Estimates from a network trained on simulations for real and hypothetical materials.

ML-r²SCAN+rVV10 run on Cs₂TeCl₂Br₄ (I4/mmm, #139) finished: m_e* = 0.50 m₀
ML-r²SCAN+rVV10 run on (PH₄)₂PaF₇ (P2₁/c, #14), (0 0 1) facet, from the bulk band edges finished: ionization potential (IP) = 7.80 eV
ML-r2SCAN meta-GGA run on Zn4NpF10 (P21) finished: E_f = -2.89 eV atom⁻¹
ML-r²SCAN+rVV10 run on Ge₂₄Te₅₇S₁₉ glass (remark: a learned potential made the glass) finished: Young modulus = 19.4 GPa
ML-HSE06 hybrid DFT run on Zn2SiO4 (Pnma), Gd on Zn's site (remark: further charges may be stable; 4f levels left out) finished: trap level E_t − E_v (+1/0) = 4.65 eV
ML-r²SCAN+rVV10 run on Zr₅Fe₅Co₄ (C2/m, #12) finished: modulus of rigidity = 61 GPa
ML-HSE06 hybrid DFT run on Nb₂V₂InSi₆B₂ (Cmmm, #65) finished: predicted band-gap energy = 0.00 eV
ML-r2SCAN meta-GGA run on crystalline MoTa/a-HfO₂ interface (remark: a learned potential made the glass; this method failed a lab check) finished: gate electrode EWF = 3.89 eV
ML-r2SCAN meta-GGA run on IrCo4Zn (P-6), (0001) surface finished: work function φ = 4.85 eV
ML-r2SCAN meta-GGA run on H₇C₂S₄O₃F (P4/mmm, #123) finished: high-frequency dielectric constant ε_∞ (r2SCAN) = 2.90
ML-r2SCAN meta-GGA run on Ti₆CrRh (P1̄, #2) finished: electron-phonon resistivity at 300 K = 92 μΩ·cm
ML-r2SCAN meta-GGA run on Li4SrIn2GeTe4S4 (P-42m) finished: modulus of rigidity = 15.8 GPa
ML-r²SCAN+rVV10 with HSE06 band edges run on K(110) bonded to TiO2-terminated BaTiO₃(001) (cubic perovskite structure) finished: n-type Schottky barrier height = -0.26 eV
ML-r2SCAN meta-GGA run on O₂S₅ (P6₃/mcm, #193) finished: predicted band-gap energy = 1.78 eV
ML-r²SCAN+rVV10 run on TaNbGe₂As₆ (Cm, #8), (0 1 0) facet finished: surface energy per unit area = 1.17 J/m^2
ML-r2SCAN meta-GGA run on fcc copper, dilute Sr solute finished: solution enthalpy referenced to the pure solute element = 2.96 eV
ML-r2SCAN meta-GGA run on Si₀.₆Y₀.₃₄Al₀.₀₆O₁.₀₇₅N₀.₄₈₃ glass (remark: a learned potential made the glass) finished: energy of formation = -2.61 eV atom⁻¹
ML-r2SCAN meta-GGA run on Mg6Mn2Al5N11 (P-3c1) finished: E_f = -1.14 eV atom⁻¹
ML-r²SCAN+rVV10 with HSE06 band edges run on 1L SnSe contacted by NiSi₂(111) (remark: this method failed a lab check) finished: n-type Schottky barrier height = 0.82 eV
ML-r2SCAN meta-GGA run on Pd₂Si/InGaAs₂(001) finished: specific interfacial energy = 0.94 J/m^2
ML-r2SCAN meta-GGA run on Al₅P₃S₃ (P1, #1) (remark: without LO-TO splitting) finished: highest optical phonon frequency at Γ = 497 1/cm
ML-r2SCAN meta-GGA run on Ce₂TaN₂ (P4/nmm, #129) finished: K_0 = 137 GPa
ML-r2SCAN meta-GGA run on Pt3Ta on amorphous HfSiO4 (remark: a learned potential made the glass; this method failed a lab check) finished: gate electrode EWF = 4.89 eV
ML-r2SCAN meta-GGA run on Ca₂Pr₃Cr₂CdN₅ (P3m1, #156) finished: E_f = -1.06 eV atom⁻¹
ML-r²SCAN+rVV10 with HSE06 band edges run on Rh(111) on Zr-ended CaZrO3(010) (orthorhombic perovskite structure) finished: n-type Schottky barrier height = 2.71 eV
ML-r²SCAN+rVV10 with HSE06 band edges run on CaF₂(110)/BeAl₂O₄(101) interface finished: valence band offset E_v(film) − E_v(substrate) = -2.18 eV
ML-r²SCAN with HSE06's shift run on amorphous Co31Y30Hf25Si14 oxide (remark: a learned potential made the glass; this method failed a lab check) finished: predicted optical band gap (Tauc) = 4.49 eV
ML-r2SCAN meta-GGA run on Ca₃PN (R3̄c, #167), neutral nitrogen monovacancy (V_N), N-rich conditions finished: E_f = 3.77 eV
ML-HSE06 + SOC run on AlAs/Al0.0625Ga0.9375As0.1875P0.8125 on InP(001) (remark: this method failed a lab check) finished: conduction band offset E_c(second layer) − E_c(first layer) = -0.18 eV
ML-r2SCAN meta-GGA run on RhPO₄ (rhodium phosphate) (Pnma, #62), (0 1 0) facet, from the bulk band edges finished: ionization potential (IP) = 7.49 eV
ML-r2SCAN meta-GGA run on Na₅Ca₂SF₂ (P3̄m1, #164) finished: E_f = -1.68 eV atom⁻¹
ML-r2SCAN meta-GGA run on La₂MgNi₃P₄ (P4̄m2, #115) finished: E_f = -1.04 eV atom⁻¹